Machine-learning estimates, not calculations

According to surrogate HSE06, a complex of an O vacancy and an extra, interstitial Be atom in α-quartz SiO2 (remark: shallow levels aren't counted) has a E(-1/-2) − E_VBM of 7.65 eV.
According to ML-predicted HSE06, the Ni_i defect adjacent to Mn at an interstitial site in cubic Sc2O3 in Ia-3 (remark: shallow levels aren't counted) has a thermodynamic +2/+1 level above the valence band of 3.1 eV.
According to ML-estimated HSE06, P substituting for C next to a vacant C site in 4H-SiC (remark: shallow levels aren't counted) has a transition level above valence band (+3/+1) of 1.09 eV.
At the ML-HSE06 level, silver substituting for zirconium next to substitutional silver on the zirconium sublattice in monoclinic ZrO2 (remark: shallow levels aren't counted) shows a -1/-2 level, VBM-referenced of 1.08 eV.
At the surrogate HSE06 level, Ti on Al's site next to interstitial H in w-AlN (remark: shallow levels aren't counted) shows a +2/0 ionization level above the VBM of 2.3 eV.
At the estimated HSE06 level, the In_Al-W_Al complex in zinc-blende AlAs in F-43m (remark: shallow levels aren't counted) shows a E(+2/+1) − E_VBM of 0.59 eV.
According to ML-estimated HSE06, the Li_i-O_i pair in β-Si3N4 (remark: shallow levels aren't counted) has a ε(+1/-1) − E_V of 1.67 eV.
At the surrogate HSE06 level, substitutional Sc on the Hf sublattice next to a Ti atom occupying a Zr site in HfZrO4 in Pc (an ordered alloy) (remark: shallow levels aren't counted) shows a 0/-1 ionization level above the VBM of 0.76 eV.
At the surrogate HSE06 level, a complex of a Se vacancy and a Be_i interstitial in zinc-blende ZnSe in F-43m (remark: shallow levels aren't counted) shows a position of the +2/0 level above the VBM of 1.65 eV.
At the ML-estimated HSE06 level, Ni on Al's site next to interstitial C in θ-Al2O3 (remark: shallow levels aren't counted) shows a -1/-2 level, VBM-referenced of 5.38 eV.
According to ML-estimated HSE06, interstitial F next to interstitial Mn in litharge-type SnO (remark: shallow levels aren't counted) has a thermodynamic charge transition level (+2/+1) from the valence band of 0.22 eV.
According to ML-HSE06, S substituting for O paired with interstitial O at nearest-neighbour distance in β-Ga2O3 (remark: shallow levels aren't counted) has a (+5/+4) level measured from the valence band maximum of 0.45 eV.
According to ML-predicted HSE06, Y at a site normally held by Ga paired with an empty N lattice site at nearest-neighbour distance in wurtzite GaN (remark: shallow levels aren't counted) has a +3/+2 level, VBM-referenced of 0.33 eV.
At the ML-HSE06 level, a Cr_i interstitial beside interstitial Cr in diamond cubic Si (remark: shallow levels aren't counted) shows a +1/0 level, VBM-referenced of 0.99 eV.
At the ML-estimated HSE06 level, a nearest-neighbor pair of Y at a La site and a Ti atom occupying a La site in hexagonal La2O3 (remark: shallow levels aren't counted) shows an energy of the +2/+1 transition above the valence band top of 0.45 eV.
According to surrogate HSE06, Sr substituting for B beside a Ge atom occupying a B site in zinc-blende BAs (remark: shallow levels aren't counted) has a ε(+2/+1) referenced to the valence band edge of 0.23 eV.